Machine-learning estimates, not calculations

According to surrogate r²SCAN+rVV10, BaCl$_{2}$(100) on top of CdTe(110) has a W$_{sep}$ of 0.35 J/m².

According to surrogate r²SCAN+rVV10, YH$_{2}$(110) on top of AlTi$_{4}$N$_{3}$(0001) has a W$_{sep}$ of 1.99 J/m².

At the surrogate r²SCAN+rVV10 level, Nb(100) on top of Ba$_{3}$In$_{2}$O$_{6}$(001) (remark: this method failed a lab check: work of separation) shows a W$_{sep}$ of 2 J/m².

According to surrogate r²SCAN+rVV10, the Sr(001)/LaOBr(001) interface (remark: this method failed a lab check: a work of adhesion's change between two substrates) has a W$_{sep}$ of 0.37 J/m².

According to surrogate r²SCAN+rVV10, ZrSi(001) on top of TaS$_{2}$(0001) has a W$_{sep}$ of 1.62 J/m².

According to surrogate r²SCAN+rVV10, the Mg(0001)/Ta-terminated TaB$_{2}$(0001) interface (remark: this method has passed no lab check, and failed one on pairs that react) has a W$_{sep}$ of 3.02 J/m².

At the surrogate r²SCAN+rVV10 level, PtSe$_{2}$(0001) on top of VRh$_{3}$(100) shows a W$_{sep}$ of 2.26 J/m².

According to surrogate r²SCAN+rVV10, F-43m InSb(110) on R-3m SrNiF6(10-10) has a W$_{sep}$ of 1.38 J/m².

At the surrogate r²SCAN+rVV10 level, Mo$_{2}$N(001) on top of SrS$_{2}$(001) (remark: this method failed a lab check: work of separation) shows a W$_{sep}$ of 3.04 J/m².

According to surrogate r²SCAN+rVV10, Mo$_{5}$Ge$_{3}$(101) on top of Pt(111) has a W$_{sep}$ of 4.3 J/m².

According to surrogate r²SCAN+rVV10, hexagonal NbN(10-10) on top of Sn(101) has a W$_{sep}$ of 1.21 J/m².

At the surrogate r²SCAN+rVV10 level, SiGe(110) on top of NaYS$_{2}$(10-14) shows a W$_{sep}$ of 0.65 J/m².